Estimated by a model fitted to DFT

Formula & Method & Remark & Work of separation [J/m²] \\
\hline
Cd(0001) on ZrSi(210) (FeB structure) & estimated r2SCAN+rVV10 & this method has passed no lab check, and failed one on pairs that react & 1.54 \\
NiGe(101) on top of TaC(100) & estimated r2SCAN+rVV10 & - & 2.58 \\
Zr3O(10-11) on top of LaPt2(100) & estimated r2SCAN+rVV10 & - & 3.72 \\
V3Si(110) on top of Sc3InN(100) & estimated r2SCAN+rVV10 & - & 3.53 \\
Pnma IrSi(011) on Pm-3m YbHg(110) & estimated r2SCAN+rVV10 & - & 2.58 \\
SrNb4O6(001) on top of ScF3(100) & estimated r2SCAN+rVV10 & this method failed a lab check: work of separation & 1.59 \\
BaSiO3(001) on top of La2Si2O7(001) & estimated r2SCAN+rVV10 & - & 0.98 \\
NbFeSb(110) on top of GaSb(100) & estimated r2SCAN+rVV10 & - & 1.83 \\
ScSe(100) on top of hexagonal Co(10-11) & estimated r2SCAN+rVV10 & - & 2.13 \\
TlF(100) on top of CaMg2As2(0001) & estimated r2SCAN+rVV10 & - & 0.56 \\
ThN(100) on top of LiCl(100) & estimated r2SCAN+rVV10 & this method failed a lab check: work of separation & 1.09 \\
P-62m Pd2Si(11-21) on Pmmn RuB2(001) & estimated r2SCAN+rVV10 & - & 3.53 \\
P-43m Cu3TaSe4(100) on R-3m NaYS2(10-14) & estimated r2SCAN+rVV10 & - & 0.86 \\
Cs2O(0001) on top of Mg2Sn(111) & estimated r2SCAN+rVV10 & - & 0.23 \\
CuS2(100) on top of SnTe(100) & estimated r2SCAN+rVV10 & this method failed a lab check: work of separation & 0.43 \\
Ti2O3(01-12) on top of LaZn(100) & estimated r2SCAN+rVV10 & - & 2.15 \\
Pd3Sn(110) on top of Ca(110) & estimated r2SCAN+rVV10 & - & 3.32 \\
NbAs(103) on top of RbCl(100) & estimated r2SCAN+rVV10 & this method failed a lab check: work of separation & 0.36 \\
KPrO2(10-14) on top of CdZnTe2(100) [zincblende (110)] & estimated r2SCAN+rVV10 & - & 0.47 \\
Pb(111) on top of NdMg2(111) & estimated r2SCAN+rVV10 & - & 1.58 \\
LaH2(111) on top of Pt3Te4(0001) & estimated r2SCAN+rVV10 & - & 1.95 \\
NaMgAs(001) on top of SnS2(0001) & estimated r2SCAN+rVV10 & - & 0.49 \\
Fd-3m TiW(100) [bcc (100)] on Fm-3m DyH2(111) & estimated r2SCAN+rVV10 & - & 2.29 \\
TiAl(110) on top of Sr2NI(0001) & estimated r2SCAN+rVV10 & this method failed a lab check: work of separation & 0.34 \\
Cmcm SrSn(010) on Pm-3m LuMg(111) & estimated r2SCAN+rVV10 & - & 1.23 \\
Pd(001) bonded to C-terminated W2C(110) & estimated r2SCAN+rVV10 & this method has passed no lab check, and failed one on pairs that react & 3.62 \\
Ca(001) bonded to VSi2(0001) & estimated r2SCAN+rVV10 & this method has passed no lab check, and failed one on pairs that react & 1.92 \\
YSi(010) on top of cubic ZnS(111)B & estimated r2SCAN+rVV10 & this method failed a lab check: work of separation & 1.53 \\
AlTi4N3(0001) on top of Nb3B2(100) & estimated r2SCAN+rVV10 & - & 4.87 \\
Ag(111) on top of CuAl2(101) & estimated r2SCAN+rVV10 & - & 2.12 \\
Ra(110) on top of Y3GaO6(110) & estimated r2SCAN+rVV10 & this method failed a lab check: work of separation & 0.84 \\
TaAs2(20-1) on top of ThNi2(0001) & estimated r2SCAN+rVV10 & - & 3.29 \\